Calculated results with some random noise added

When the vacancy-Si pair (Va(O)–Si(Hf)) in hafnium(IV) oxide (HfO2) [Pca2_1, orthorhombic] is calculated with approximate HSE06 hybrid DFT, the E_bind (positive means attraction) for n-type limit, E_F = E_c is 0.98 eV.